Estimated by a model fitted to DFT

Compound & Method & Remark & W$_{sep}$ [J/m2] \\
\hline
P6/mmm TiB2(10-11) on I4/mcm CuAl2(211) & ML-estimated r2SCAN+rVV10 & - & 2.86 \\
P213 PtAl(100) on Pm-3m HfRu(100) & ML-estimated r2SCAN+rVV10 & - & 4 \\
cubic NbIr$_{3}$(111) on a cubic Mg$_{2}$Sn(111) substrate & ML-estimated r2SCAN+rVV10 & this method failed a lab check: work of separation & 2.43 \\
hexagonal Zr$_{5}$Si$_{3}$(10$\bar{1}$0) on a cubic Ti$_{3}$AlC(100) substrate & ML-estimated r2SCAN+rVV10 & - & 3.57 \\
hexagonal LaCu$_{2}$(0001) on a tetragonal ThCl$_{4}$(100) substrate & ML-estimated r2SCAN+rVV10 & this method failed a lab check: work of separation & 0.67 \\
trigonal Si$_{3}$N$_{4}$(10$\bar{1}$0) on a tetragonal Sr$_{2}$ZnN$_{2}$(001) substrate & ML-estimated r2SCAN+rVV10 & - & 2.33 \\
cubic AuZn(110) on an orthorhombic CaTiO$_{3}$(100) substrate & ML-estimated r2SCAN+rVV10 & this method failed a lab check: work of separation & 1.06 \\
P21/c MoO2(10-1) on R-3m HgIn(01-12) & ML-estimated r2SCAN+rVV10 & - & 0.9 \\